ML-r2SCAN meta-GGA gives YSnNbO6 (P21/c) an electron band mass of 1.7 mₑ.
ML-r2SCAN+rVV10 gives Na2SbAsSe4 (#4) an electron band mass of 0.4 mₑ.
ML-r2SCAN with HSE06 band edges gives F_O in ScGaTeO6 (#146) (at the defect's most favorable μ limit) (remark: further charges may be stable) a defect formation enthalpy with the Fermi energy at midgap of 0.4 eV.
ML-r2SCAN meta-GGA predicts that PbTe2 (#205) (temperature: 300) has an isotopically pure average lattice thermal conductivity at 300 K (r2SCAN, BTE) of 0.4 W m⁻¹ K⁻¹.